Estimates for ideal, clean interfaces

formula; method; remark; work of separation [J m-2]
Fm-3m Co2FeSi(110)/Cc Cu2SnS3(010) interface; surrogate r2SCAN+rVV10; this method failed a lab check: work of separation; 2.5
Pmc2_1 ScAlN2(010) [wurtzite (10-10)]/I4/m Ba2CaWO6(112) interface; surrogate r2SCAN+rVV10; -; 1.95